Estimated by a model fitted to DFT

1. zincite (ZnO), Sn-on-Zn substitution and Be occupying one Zn site side by side: surrogate HSE06 (remark: shallow levels aren't counted) ε(+1/0) − E_V 2.51 eV
2. SiGe, ordered as zinc blende (the real alloy is random), As on Si's site next to Zn on Si's site: ML-predicted HSE06 (remark: shallow levels aren't counted) 0/-1 thermodynamic level (from VBM) 0.12 eV
3. InGaZnO4 (space group P2/m), nearest-neighbour pair of Sn occupying one Ga site and substitutional La on the In site, an ordered alloy: ML-predicted HSE06 binding energy for all-neutral constituents 0.02 eV
4. polar orthorhombic HfO2 (space group Pca21), La_Hf-S_O complex: estimated HSE06 (remark: shallow levels aren't counted) transition level above valence band (+1/-1) 2.27 eV
5. wurtzite AlN (space group P63mc), complex of Y at an Al site and an O_i interstitial: ML-predicted HSE06 (remark: shallow levels aren't counted) 0/-2 ionization level above the VBM 3.01 eV
6. 3C-SiC, substitutional Bi on the Si site adjacent to the K interstitial: surrogate HSE06 binding energy of the pair in charge state 0 -0.26 eV
7. WSe2, interstitially diffusing Zr, q = 0, bulk 2H: estimated r2SCAN migration barrier 1.62 eV
8. Al2O3, Ru on interstitial sites in the 0 charge state, corundum: estimated HSE06 migration enthalpy 2.13 eV
9. zinc-blende GaAs, Fe-on-Ga substitution and a vacancy left by a missing Ga atom on neighbouring sites: ML-estimated HSE06 (remark: shallow levels aren't counted) ε(0/-1) − E_V 0.32 eV
10. wurtzite GaN (space group P63mc), P on Ga's site next to interstitial vanadium (V, which isn't a vacancy): ML-predicted HSE06 hybrid DFT (remark: shallow levels aren't counted) (0/+) donor level above the valence band 2.83 eV
11. SiO2, interstitial Br carrying total charge +1, α-quartz: ML-r2SCAN migration barrier 0.4 eV
12. quartz-type GeO2, In on Ge's site next to interstitial Cu: ML-HSE06 binding energy, neutral complex from neutral partners 5.01 eV
13. rock-salt MgO, Nb on the Mg sublattice and a single Ga atom replacing Mg on neighbouring sites: surrogate HSE06 fixed-charge binding energy (q = +3) -0.65 eV
14. hexagonal La2O3, Si on La's site next to Si on La's site: surrogate HSE06 pair binding energy at total charge 0 0.74 eV
15. rutile TiO2, 1NN complex of the Cu_i defect with F occupying one O site: estimated HSE06 binding energy (positive if they attract) (between neutral defects) 0.15 eV
16. zinc-blende CdTe, Br on the Te sublattice in the first coordination shell of an extra H atom between lattice sites: ML-predicted HSE06 binding energy (positive if they attract) (between neutral defects) 1.22 eV
17. monoclinic Ga2O3, S_O substitution beside Re at a Ga site: ML-predicted HSE06 association energy for Re_Ga(+1) + S_O(0) → Re_Ga–S_O(+1) -0.06 eV
18. fluorite CeO2, Sr_Ce-C_i pair: ML-estimated HSE06 (remark: shallow levels aren't counted) CBM-referenced depth of ε(-2/-3) 0.14 eV
19. 2H-WS2 (space group P63/mmc), nearest-neighbour pair of K occupying one W site and a single Sb atom replacing W: surrogate HSE06 (remark: shallow levels aren't counted) 0/-1 charge-state transition energy above the VBM 0.48 eV
20. bixbyite In2O3 (space group Ia-3), Be substituting for In with Na at a site normally held by In as its nearest neighbour: surrogate HSE06 binding energy associated with Be_In(0) + Na_In(-1) → Be_In–Na_In(-1) 1.39 eV
21. baddeleyite (ZrO2), C on Zr's site next to Ga on O's site: surrogate HSE06 (remark: shallow levels aren't counted) -3/-4 thermodynamic level (from VBM) 4.78 eV
22. Cu2O (space group Pn-3m), Fe in interstitial configuration [0], cuprite: ML-r2SCAN activation energy for migration 0.32 eV
23. zinc-blende ZnSe, mobile interstitial Ti in the +4 charge state: surrogate r2SCAN activation energy for migration 1.72 eV
24. orthorhombic Si2N2O, C substituting for N next to Ga replacing a N atom: ML-estimated HSE06 (remark: shallow levels aren't counted) +1/0 level, VBM-referenced 2.03 eV
25. cubic Sc2O3 (space group Ia-3), complex of K occupying one Sc site and Cu at an interstitial site at nearest-neighbour separation: estimated HSE06 E_B (neutral) 5.99 eV
26. Si-I, complex of Ni at a Si site and a Cr_i interstitial: estimated HSE06 pair binding energy at total charge +1 0.86 eV
27. Hf0.5Zr0.5O2 in hafnia's polar orthorhombic form, with Hf and Zr in alternate (001) planes, K_i defect in the first coordination shell of a vacancy on the O sublattice: surrogate HSE06 binding energy of the complex formed via v_O(-2) + K_i(0) → v_O–K_i(-2) 1.26 eV
28. ZrSiO4 (space group I41/amd), S_O-Zn_Si complex: ML-estimated HSE06 complex binding energy with E_F at the valence band's top 4.11 eV
29. hexagonal BN, Be_i-Ni_i pair: ML-estimated HSE06 (remark: shallow levels aren't counted) ε(+1/0) measured down from the conduction band edge 2.31 eV
30. zinc-blende InP, one Y atom in place of a host In atom as a nearest neighbour of the Nb_In substitutional defect: surrogate HSE06 binding energy (positive if they attract) (Nb_In(0) + Y_In(0) → Nb_In–Y_In(0)) 0.06 eV
31. diamond, chromium interstitial next to a copper atom at an interstitial site: ML-HSE06 binding energy of the 0 complex 2.96 eV
32. zinc-blende GaP (space group F-43m), Mg at a Ga site next to substitutional Se on the P sublattice: ML-predicted HSE06 charge-neutral pair binding energy 2.91 eV